Q: What does ML-HSE06 + SOC give for a Ga<sub>0.8125</sub>Al<sub>0.1875</sub>N/ZnO heterostructure, (0001) orientation, at the in-plane lattice constant of ZnO (remark: this method failed a lab check)?
A: The barrier height for electrons going from Al<sub>0.1875</sub>Ga<sub>0.8125</sub>N to ZnO is -0.54 eV.

Task: estimate the ML-HSE06 + SOC result for AlSb/Al0.4375Ga0.5625Sb on Al0.4375Ga0.5625Sb(001) (remark: this method failed a lab check).
Answer: barrier height for electrons going from AlSb to Al<sub>0.4375</sub>Ga<sub>0.5625</sub>Sb -0.12 eV

Q: What does ML-HSE06 + SOC give for a Mg<sub>0.25</sub>Zn<sub>0.75</sub>Se/Zn<sub>0.875</sub>Cd<sub>0.125</sub>S<sub>0.3125</sub>Se<sub>0.6875</sub> heterostructure, (110) orientation, at the in-plane lattice constant of GaAs (remark: this method failed a lab check)?
A: The barrier height for electrons going from Zn<sub>0.75</sub>Mg<sub>0.25</sub>Se to Zn<sub>0.875</sub>Cd<sub>0.125</sub>S<sub>0.3125</sub>Se<sub>0.6875</sub> is -0.21 eV.

Task: estimate the ML-HSE06 + SOC result for a Ge/In<sub>0.1875</sub>Al<sub>0.5625</sub>Ga<sub>0.25</sub>As heterostructure, (110) orientation, at the in-plane lattice constant of Ge (remark: this method failed a lab check).
Answer: barrier height for electrons going from Ge to In<sub>0.1875</sub>Al<sub>0.5625</sub>Ga<sub>0.25</sub>As 0.21 eV

Q: What does ML-HSE06 + SOC give for a Ga<sub>0.3125</sub>Al<sub>0.6875</sub>P/Ge<sub>0.875</sub>Si<sub>0.125</sub> heterostructure, (110) orientation, at the in-plane lattice constant of GaAs (remark: this method failed a lab check)?
A: The barrier height for electrons going from Al<sub>0.6875</sub>Ga<sub>0.3125</sub>P to Si<sub>0.125</sub>Ge<sub>0.875</sub> is 0.09 eV.

Q: What does ML-HSE06 + SOC give for a GaAs/Al<sub>0.0625</sub>Ga<sub>0.9375</sub>As<sub>0.375</sub>Sb<sub>0.625</sub> heterostructure, (110) orientation, at the in-plane lattice constant of Ge (remark: this method failed a lab check)?
A: The barrier height for electrons going from GaAs to Al<sub>0.0625</sub>Ga<sub>0.9375</sub>As<sub>0.375</sub>Sb<sub>0.625</sub> is 0.03 eV.

Q: What does ML-HSE06 + SOC give for an Al<sub>0.25</sub>Ga<sub>0.75</sub>As<sub>0.375</sub>P<sub>0.625</sub>/AlAs heterostructure, (110) orientation, at the in-plane lattice constant of GaAs (remark: this method failed a lab check)?
A: The barrier height for electrons going from Al<sub>0.25</sub>Ga<sub>0.75</sub>As<sub>0.375</sub>P<sub>0.625</sub> to AlAs is -0.14 eV.

Task: estimate the ML-HSE06 + SOC result for an AlP/Ga<sub>0.5625</sub>In<sub>0.4375</sub>As heterostructure, (001) orientation, at the in-plane lattice constant of GaAs (remark: this method failed a lab check).
Answer: barrier height for electrons going from AlP to In<sub>0.4375</sub>Ga<sub>0.5625</sub>As -0.02 eV

Task: estimate the ML-HSE06 + SOC result for a GaSb<sub>0.8125</sub>As<sub>0.1875</sub>/Hg<sub>0.625</sub>Zn<sub>0.0625</sub>Cd<sub>0.3125</sub>Se heterostructure, (001) orientation, at the in-plane lattice constant of GaSb (remark: this method failed a lab check).
Answer: barrier height for electrons going from GaAs<sub>0.1875</sub>Sb<sub>0.8125</sub> to Hg<sub>0.625</sub>Zn<sub>0.0625</sub>Cd<sub>0.3125</sub>Se -0.89 eV

Q: What does ML-HSE06 + SOC give for a Ga<sub>0.4375</sub>Al<sub>0.5625</sub>Sb/MgTe heterostructure, (001) orientation, at the in-plane lattice constant of HgTe (remark: this method failed a lab check)?
A: The barrier height for electrons going from Al<sub>0.5625</sub>Ga<sub>0.4375</sub>Sb to MgTe is 0.71 eV.

Q: What does ML-HSE06 + SOC give for GaP/GaAs on GaAs(110) (remark: this method failed a lab check)?
A: The barrier height for electrons going from GaP to GaAs is -0.11 eV.

Q: What does ML-HSE06 + SOC give for a Zn<sub>0.875</sub>Hg<sub>0.125</sub>Se/In<sub>0.3125</sub>Al<sub>0.6875</sub>As<sub>0.1875</sub>P<sub>0.8125</sub> heterostructure, (001) orientation, at the in-plane lattice constant of GaAs (remark: this method failed a lab check)?
A: The barrier height for electrons going from Hg<sub>0.125</sub>Zn<sub>0.875</sub>Se to In<sub>0.3125</sub>Al<sub>0.6875</sub>As<sub>0.1875</sub>P<sub>0.8125</sub> is 0.30 eV.

Task: estimate the ML-HSE06 + SOC result for an AlP/In<sub>0.0625</sub>Al<sub>0.1875</sub>Ga<sub>0.75</sub>As heterostructure, (001) orientation, at the in-plane lattice constant of InAs (remark: this method failed a lab check).
Answer: barrier height for electrons going from AlP to In<sub>0.0625</sub>Al<sub>0.1875</sub>Ga<sub>0.75</sub>As -0.05 eV

Task: estimate the ML-HSE06 + SOC result for an In<sub>0.6875</sub>Al<sub>0.125</sub>Ga<sub>0.1875</sub>As<sub>0.875</sub>Sb<sub>0.125</sub>/AlSb heterostructure, (001) orientation, at the in-plane lattice constant of InAs (remark: this method failed a lab check).
Answer: barrier height for electrons going from In<sub>0.6875</sub>Al<sub>0.125</sub>Ga<sub>0.1875</sub>As<sub>0.875</sub>Sb<sub>0.125</sub> to AlSb 1.18 eV

Q: What does ML-HSE06 + SOC give for GaSb/In0.875Ga0.125As0.8125Sb0.1875 on In0.6875Ga0.3125As(001) (remark: this method failed a lab check)?
A: The barrier height for electrons going from GaSb to In<sub>0.875</sub>Ga<sub>0.125</sub>As<sub>0.8125</sub>Sb<sub>0.1875</sub> is -0.97 eV.

Q: What does ML-HSE06 + SOC give for In0.375Al0.625P/In0.25Al0.75As on GaP(001) (remark: this method failed a lab check)?
A: The barrier height for electrons going from In<sub>0.375</sub>Al<sub>0.625</sub>P to In<sub>0.25</sub>Al<sub>0.75</sub>As is -0.04 eV.

Task: estimate the ML-HSE06 + SOC result for GaAs0.625P0.375/In0.0625Al0.9375P0.6875Sb0.3125 on GaP(001) (remark: this method failed a lab check).
Answer: barrier height for electrons going from GaAs<sub>0.625</sub>P<sub>0.375</sub> to In<sub>0.0625</sub>Al<sub>0.9375</sub>P<sub>0.6875</sub>Sb<sub>0.3125</sub> -0.67 eV

Task: estimate the ML-HSE06 + SOC result for In0.3125Ga0.6875As0.375Sb0.625/In0.625Al0.25Ga0.125Sb on In0.486Ga0.514As(110) (remark: this method failed a lab check).
Answer: barrier height for electrons going from In<sub>0.3125</sub>Ga<sub>0.6875</sub>As<sub>0.375</sub>Sb<sub>0.625</sub> to In<sub>0.625</sub>Al<sub>0.25</sub>Ga<sub>0.125</sub>Sb 0.04 eV

Q: What does ML-HSE06 + SOC give for an Al<sub>0.25</sub>Ga<sub>0.75</sub>As<sub>0.625</sub>Sb<sub>0.375</sub>/GaSb<sub>0.75</sub>P<sub>0.25</sub> heterostructure, (001) orientation, at the in-plane lattice constant of MgS (remark: this method failed a lab check)?
A: The barrier height for electrons going from Al<sub>0.25</sub>Ga<sub>0.75</sub>As<sub>0.625</sub>Sb<sub>0.375</sub> to GaP<sub>0.25</sub>Sb<sub>0.75</sub> is -0.15 eV.

Task: estimate the ML-HSE06 + SOC result for a Ga<sub>0.625</sub>In<sub>0.375</sub>As/GaP<sub>0.5</sub>As<sub>0.5</sub> heterostructure, (001) orientation, at the in-plane lattice constant of In<sub>0.375</sub>Ga<sub>0.625</sub>As (remark: this method failed a lab check).
Answer: barrier height for electrons going from In<sub>0.375</sub>Ga<sub>0.625</sub>As to GaAs<sub>0.5</sub>P<sub>0.5</sub> 0.49 eV

Task: estimate the ML-HSE06 + SOC result for In0.4375Ga0.5625As/Al0.5Ga0.5P on InP(001) (remark: this method failed a lab check).
Answer: barrier height for electrons going from In<sub>0.4375</sub>Ga<sub>0.5625</sub>As to Al<sub>0.5</sub>Ga<sub>0.5</sub>P 0.35 eV

Q: What does ML-HSE06 + SOC give for an Al<sub>0.25</sub>Ga<sub>0.75</sub>As<sub>0.9375</sub>Sb<sub>0.0625</sub>/In<sub>0.125</sub>Al<sub>0.5</sub>Ga<sub>0.375</sub>As heterostructure, (001) orientation, at the in-plane lattice constant of AlAs<sub>0.5625</sub>P<sub>0.4375</sub> (remark: this method failed a lab check)?
A: The barrier height for electrons going from Al<sub>0.25</sub>Ga<sub>0.75</sub>As<sub>0.9375</sub>Sb<sub>0.0625</sub> to In<sub>0.125</sub>Al<sub>0.5</sub>Ga<sub>0.375</sub>As is 0.01 eV.

Task: estimate the ML-HSE06 + SOC result for a ZnO/In<sub>0.125</sub>Al<sub>0.125</sub>Ga<sub>0.75</sub>N heterostructure, (0001) orientation, at the in-plane lattice constant of Cd<sub>0.1875</sub>Zn<sub>0.8125</sub>O (remark: this method failed a lab check).
Answer: barrier height for electrons going from ZnO to In<sub>0.125</sub>Al<sub>0.125</sub>Ga<sub>0.75</sub>N 0.12 eV

Task: estimate the ML-HSE06 + SOC result for an AlSb<sub>0.875</sub>As<sub>0.125</sub>/InP<sub>0.1875</sub>As<sub>0.8125</sub> heterostructure, (001) orientation, at the in-plane lattice constant of GaAs<sub>0.75</sub>Sb<sub>0.25</sub> (remark: this method failed a lab check).
Answer: barrier height for electrons going from AlAs<sub>0.125</sub>Sb<sub>0.875</sub> to InAs<sub>0.8125</sub>P<sub>0.1875</sub> -0.75 eV

Q: What does ML-HSE06 + SOC give for an AlP<sub>0.75</sub>As<sub>0.25</sub>/In<sub>0.0625</sub>Ga<sub>0.9375</sub>As<sub>0.9375</sub>P<sub>0.0625</sub> heterostructure, (001) orientation, at the in-plane lattice constant of GaAs (remark: this method failed a lab check)?
A: The barrier height for electrons going from AlAs<sub>0.25</sub>P<sub>0.75</sub> to In<sub>0.0625</sub>Ga<sub>0.9375</sub>As<sub>0.9375</sub>P<sub>0.0625</sub> is 0.20 eV.

Q: What does ML-HSE06 + SOC give for a Ga<sub>0.6875</sub>Al<sub>0.3125</sub>As/Al<sub>0.0625</sub>Ga<sub>0.9375</sub>As<sub>0.75</sub>Sb<sub>0.25</sub> heterostructure, (001) orientation, at the in-plane lattice constant of In<sub>0.375</sub>Al<sub>0.625</sub>P (remark: this method failed a lab check)?
A: The barrier height for electrons going from Al<sub>0.3125</sub>Ga<sub>0.6875</sub>As to Al<sub>0.0625</sub>Ga<sub>0.9375</sub>As<sub>0.75</sub>Sb<sub>0.25</sub> is -0.14 eV.

Task: estimate the ML-HSE06 + SOC result for GaAs/Al0.25Ga0.75As0.1875P0.8125 on GaP(001) (remark: this method failed a lab check).
Answer: barrier height for electrons going from GaAs to Al<sub>0.25</sub>Ga<sub>0.75</sub>As<sub>0.1875</sub>P<sub>0.8125</sub> -0.07 eV

Q: What does ML-HSE06 + SOC give for a Ge<sub>0.84375</sub>Si<sub>0.15625</sub>/Cd<sub>0.1875</sub>Mg<sub>0.8125</sub>S<sub>0.9375</sub>Te<sub>0.0625</sub> heterostructure, (001) orientation, at the in-plane lattice constant of Si<sub>0.8125</sub>Ge<sub>0.1875</sub> (remark: this method failed a lab check)?
A: The barrier height for electrons going from Si<sub>0.15625</sub>Ge<sub>0.84375</sub> to Cd<sub>0.1875</sub>Mg<sub>0.8125</sub>S<sub>0.9375</sub>Te<sub>0.0625</sub> is 0.02 eV.

Task: estimate the ML-HSE06 + SOC result for an In<sub>0.75</sub>Al<sub>0.1875</sub>Ga<sub>0.0625</sub>As<sub>0.75</sub>Sb<sub>0.25</sub>/Al<sub>0.6875</sub>In<sub>0.3125</sub>As heterostructure, (001) orientation, at the in-plane lattice constant of GaAs (remark: this method failed a lab check).
Answer: barrier height for electrons going from In<sub>0.75</sub>Al<sub>0.1875</sub>Ga<sub>0.0625</sub>As<sub>0.75</sub>Sb<sub>0.25</sub> to In<sub>0.3125</sub>Al<sub>0.6875</sub>As 0.53 eV

Task: estimate the ML-HSE06 + SOC result for Al0.6875Ga0.3125P/Cd0.375Mg0.625S0.75Se0.25 on GaAs(110) (remark: this method failed a lab check).
Answer: barrier height for electrons going from Al<sub>0.6875</sub>Ga<sub>0.3125</sub>P to Cd<sub>0.375</sub>Mg<sub>0.625</sub>S<sub>0.75</sub>Se<sub>0.25</sub> -0.14 eV

Task: estimate the ML-HSE06 + SOC result for a GaSb/In<sub>0.625</sub>Ga<sub>0.375</sub>As<sub>0.4375</sub>Sb<sub>0.5625</sub> heterostructure, (110) orientation, at the in-plane lattice constant of InP (remark: this method failed a lab check).
Answer: barrier height for electrons going from GaSb to In<sub>0.625</sub>Ga<sub>0.375</sub>As<sub>0.4375</sub>Sb<sub>0.5625</sub> -0.41 eV

Q: What does ML-HSE06 + SOC give for ZnS0.1875Se0.8125/ZnSe on GaAs(110) (remark: this method failed a lab check)?
A: The barrier height for electrons going from ZnS<sub>0.1875</sub>Se<sub>0.8125</sub> to ZnSe is 0.04 eV.